Estimates for ideal, clean interfaces

With ML-estimated r2SCAN+rVV10, we obtain for rhombohedral PtTe(0001) on monoclinic CuAl(001) a W_sep of 1.25 J/m².
Calculations on tetragonal TaRu(101) on trirutile MgSb2O6(001) with ML-estimated r2SCAN+rVV10 (remark: this method failed a lab check: work of separation) yield a W_sep of 5.06 J/m².
With ML-estimated r2SCAN+rVV10, we obtain for orthorhombic Ni2Si(101) on orthorhombic Ir3Si4(100) a W_sep of 3.56 J/m².
Calculations on cubic V3Sb(110) on cubic Ca(111) with ML-estimated r2SCAN+rVV10 yield a W_sep of 2.31 J/m².